1. cubic Hf4Cd2N(110) surface in Fd-3m: ML-r²SCAN+rVV10 surface energy γ 1.9 J m-2
2. Ni(111)/ML Sb2Te3: ML-r²SCAN+rVV10 W_ad (unrelaxed) 1.6 J m-2
3. monoclinic LuB3O6 in C2/c, Lu_i defect: ML-r²SCAN with HSE06 band edges (remark: further charges may be stable) (0/-) charge transition level above the VBM 5.9 eV
4. tetragonal Cs2HgSnS4 in I-4: ML-r²SCAN estimated VBM–CBM gap 2.1 eV